# Predictions of a model fitted to DFT for real and hypothetical materials (not simulated directly)

We ran ML-DD-RSH-CAM with spin-orbit coupling on C5H5N3OS in P21/c and found that its predicted band gap is 5.04 eV.
When Al0.82Zn0.18O0.591N0.546 glass is calculated with ML-r2SCAN+rVV10 (remark: a learned potential made the glass), the material density is 3.42 g/cm3.
When Al10 B3 Fe4 Ni3 Ta3 in P3m1 is calculated with ML-DFT-r2SCAN, the bulk modulus B_0 is 165 GPa.
When Ga2 Ge1 La4 Mg1 O12 in R-3 is calculated with ML-DFT-r2SCAN (remark: without LO-TO splitting), the top zone-centre optical mode is 718 1/cm.
We ran ML-r2SCAN+rVV10 on Ag1 As1 Cl6 K2 in R-3 and found that its electron band mass is 0.47 m0.
We ran ML-DFT-r2SCAN on As1 F1 O2 in Cc (at T = 300 K) and found that its lattice thermal conductivity κ_l in the absence of isotopic disorder is 10.6 W/(m K).
We ran ML-DFT-r2SCAN on La1 N1 O5 Sr1 Ti2 in Pc and found that its predicted band gap is 1.92 eV.
When single-layer WSSe (S side down) on a ZrC(100) electrode is calculated with ML-r2SCAN+rVV10, the unrelaxed separation energy per unit area is 0.54 J m-2.
When GeIrTe in P21/c is calculated with ML-DFT-r2SCAN, the hole effective mass is 0.39 m0.
When O vacancy in PrNdZr2O7 in Fm-3m is calculated with ML-DFT-HSE06 (remark: further charges may be stable; 4f levels left out), the (+/0) defect level above the top of the valence band is 4.17 eV.
When Sc3Nb2CrC6 in Fd-3m is calculated with ML-r2SCAN, quasi-harmonic to first order, the average linear CTE at 300 K (r2SCAN) is 7.3 ppm/K.
When the (103) surface of LiMg2InTe4 in I-42m is calculated with ML-r2SCAN+rVV10, the E_vac − E_VBM is 5.62 eV.
When Ba5 Br1 Ga3 O9 in C2221 is calculated with ML-DFT-r2SCAN (remark: without LO-TO splitting), the top zone-centre optical mode is 739 1/cm.
We ran ML-DFT-r2SCAN on a neutral Mg vacancy in MgSnAs2 in I-42d (Mg-rich) and found that its defect formation energy is 3.80 eV.
We ran ML-r2SCAN+rVV10 on ScB12(100) on Ti(0001) (remark: this method failed a lab check) and found that its work per unit area to separate the interface into two free surfaces is 5.75 J m-2.
We ran ML-r2SCAN with HSE06's shift on amorphous Fe64B20Al16 oxide (remark: a learned potential made the glass; this method failed a lab check) and found that its predicted E_g (Tauc) is 4.03 eV.
We ran ML-r2SCAN+rVV10 on Nb2 O5 in P21/m (at T = 300 K) and found that its lattice thermal conductivity κ_l in the absence of isotopic disorder is 6.8 W/(m K).
We ran ML-DFT-r2SCAN on Al1 B12 Cu3 Si2 in P4mm and found that its enthalpy of formation is 0.08 eV per atom.
When Ge2 La6 Se3 Te1 (001) in C2/m is calculated with ML-r2SCAN+rVV10, the work function is 3.32 eV.
We ran ML-r2SCAN+rVV10 with HSE06 band edges on Na(100)/FeP2(010) (remark: this method failed a lab check) and found that its Schottky barrier height for electrons is 0.43 eV.
When V4Ni2AlGe4 in Aem2 is calculated with ML-DFT-r2SCAN, the ω_p is 1.23 eV.
We ran ML-r2SCAN+rVV10 with HSE06 band edges on CuAu(101) on YAlO3(001) (orthorhombic perovskite structure) and found that its Schottky barrier height for electrons is 3.84 eV.
When a CrCl3(0001)/LaYO3(001) junction, lattice match 2 is calculated with ML-r2SCAN+rVV10 with HSE06 band edges, the valence band step from LaYO3 to CrCl3 is -2.16 eV.
We ran ML-DFT-r2SCAN on a Lu3Nb gate on a-SiO2 (remark: a learned potential made the glass; this method failed a lab check) and found that its eWF is 3.28 eV.
When an isolated Ir impurity in body-centered cubic Mo is calculated with ML-DFT-r2SCAN, the solution enthalpy referenced to the pure solute element is 0.34 eV.
When Au1 Cs1 In2 S2 in P23 is calculated with ML-r2SCAN+rVV10, the electron band mass is 0.63 m0.
When Ag2CdSnTe3S in Cm is calculated with ML-r2SCAN+rVV10, the shear modulus is 12.5 GPa.
When the junction between β-AlGaO3 and β-AlxIn1−xGaO3 (x = 0.5) grown on β-Al0.25In0.25Ga1.5O3(010) is calculated with an ML model of a dielectric-dependent hybrid + SOC (remark: this method failed a lab check), the conduction band step from β-AlGaO3 to β-Al0.5In0.5GaO3 is -1.11 eV.
When Ge6Te35Se59 glass is calculated with ML-r2SCAN+rVV10 (remark: a learned potential made the glass), the E_form is 0.05 eV per atom.
When Ba1 Rb1 Se3 Y1 in Ibca is calculated with ML-DFT-r2SCAN, the shear modulus is 20.2 GPa.
We ran ML-r2SCAN+rVV10, quasi-harmonic to first order on Sc2Si2B3 in P321 and found that its average linear CTE at 300 K (r2SCAN) is 7.7 ppm/K.
We ran ML-DFT-r2SCAN on an amorphous SiO2/HfO2 gate stack with 50% Pr–50% W oxide dipole layer (remark: a learned potential made the glass; this method failed a lab check; the HfO2 is largely crystalline) and found that its V_t shift is -0.383 V.